Approximate values from a learned model (not simulated directly).

With ML-HSE06, we obtain for a Ti atom occupying an Al lattice site in trigonal aluminum phosphate in P3₁21 (remark: further charges may be stable) a charge-state transition level (+1/0) referenced to the VBM of 4.04 eV.

With ML-r²SCAN with HSE06 band edges, we obtain for a Mn atom occupying a Bi lattice site in monoclinic Al₄Bi₂Sr₆O₁₅ in C2 (remark: further charges may be stable) a charge-state transition level (+1/0) referenced to the VBM of 1.21 eV.